# Learned estimates of DFT results for real and hypothetical materials (not simulated directly)

[ML-r²SCAN + spin-orbit coupling] Na3Li3Sb2 (space group P63/mmc): valence spin splitting = 0.00 meV
[ML-r²SCAN + spin-orbit coupling] tetragonal Sc2Te3 (space group I41md): valence spin splitting = 0.00 meV
[ML-r²SCAN + spin-orbit coupling] rhombohedral Sr3MgBr8 (space group R-3m): valence spin splitting = 0.00 meV
[ML-r²SCAN + spin-orbit coupling] rhombohedral ThH2I2 (space group R-3m): valence spin splitting = 0.00 meV
[ML-r²SCAN + spin-orbit coupling] cubic Li2Se (space group Pn-3m): valence spin splitting = 0.00 meV
[ML-r²SCAN + spin-orbit coupling] Ge6H6VBrO4 (space group Cmcm): valence spin splitting = 0.00 meV
[ML-r²SCAN + spin-orbit coupling] monoclinic KSr2IO6 (space group P21/c): valence spin splitting = 0.00 meV
[ML-r²SCAN + spin-orbit coupling] monoclinic Mg3BiSb (space group P21/m): valence spin splitting = 0.00 meV